Every entry in this file is a machine-learned estimate of what the listed functional would return, not a calculated or measured result. Some random noise has been added.

The segregation energy (best interface site versus semiconductor bulk, negative values favour pile-up) obtained with ML-predicted r2SCAN for one B atom in place of a host Ge atom at the interface between Gd3Si5 (AlB2 type with ordered vacancies) and Ge (111) (remark: an idealized interface) is about -0.4 eV.
When Sb on Ge's site next to interstitial Hf in diamond-cubic Ge (Fd-3m) is treated with ML-predicted HSE06, the binding energy (positive if they attract) (between neutral defects) is 0.70 eV.
Q: What is the ML-predicted HSE06 binding energy E_b (neutral defects, energy released on pairing) for the Ga-Ni pair (Ga_Zr–Ni_i) in monoclinic ZrO2? A: 4.64 eV.
Method: ML-predicted r2SCAN; property: relaxed interfacial work of separation; structure: Pb-terminated PbTiO3 (100) coated with Pb (111), with a sheet density of 9.8e14 S atoms per cm² at the boundary (remark: not checked against measurements); value: 0.2 J/m².
The ML-predicted r2SCAN prediction for the interfacial segregation energy (energy at the preferred interface site, taking the semiconductor interior as zero) of B on the Si sublattice placed at the a-Ta0.8Zr0.2O2.4-on-SiGe3 (001) interface (remark: an idealized interface; a learned potential made the glass) is -0.2 eV.
With exchange and correlation described by ML-predicted HSE06, the total binding energy for a single Al2Bi2V defect in Si (remark: all defects neutral) is about 5.91 eV.
Note that the ML-predicted r2SCAN segregation energy (minimum dopant energy over interface sites minus its energy within the semiconductor) for B on a host lattice site at an interface site in the Ir/Si (111) stack (remark: an idealized interface) is -0.6 eV.
The ML-predicted r2SCAN prediction for the segregation energy per dopant atom of substitutional B on the Si site placed at the HfGe2 (C49)-on-Si (110) interface (remark: an idealized interface) is -0.8 eV.
The relaxed separation work (lower of the values for leaving the impurity on the film or on the substrate) that ML-predicted r2SCAN assigns to W (110)/HfC (001) with H at 0.17 monolayer coverage between film and substrate (remark: not checked against measurements) is 3.0 J/m².
If ML-predicted HSE06 is used for the palladium-bismuth pair (Pdᵢ–Bi_Ge) in zinc-blende Si₀.₅Ge₀.₅ (modeled as an ordered alloy), the resulting complex binding energy (isolated defects minus complex) for neutral defects is 0.6 eV.
The ML-predicted HSE06 result for the overall cluster binding energy (all species neutral, positive when more stable than the fully separated parts) of a vacant site bordered by two Si and two Ga in substitutional positions in α-Ge is about 1.07 eV.
Result for the Mo_i defect where LaGe meets Ge (110) (remark: an idealized interface), ML-predicted r2SCAN level, bulk-to-interface transfer energy (dopant energy at the best interface site minus that in the semiconductor): -2.3 eV.
For the Ga_Si substitutional defect at the interface that Si (001) forms with V2C (remark: an idealized interface), we find the ML-predicted r2SCAN segregation energy to be about -1.0 eV.
The ML-predicted HSE06 number for the association energy for neutral defects (positive means attraction) of an aluminum interstitial paired with substitutional silver (Al_i–Ag_Ge) in α-Ge is 2.9 eV.
